Machine-learning estimates, not calculations

P6/mmm YCu5 (10-10) grown on Cmcm HfSi2 (010) was studied in ML-r2SCAN+rVV10, where its W_sep equals 3.35 J/m2. Pm-3m LaPd3 (100) grown on Fd-3m Si (110) was studied in ML-r2SCAN+rVV10 (remark: this method failed a lab check: work of separation), where its W_sep equals 3.68 J/m2. Within ML-r2SCAN+rVV10, Pm-3m LaPb3 (111) grown on P-3m1 Nd2O2S (0001) (remark: this method failed a lab check: work of separation) is found to have a W_sep of 0.76 J/m2. C2/m Nb2Se (001) grown on P6_3/mmc Be (10-11) was studied in ML-r2SCAN+rVV10, where its W_sep equals 1.47 J/m2.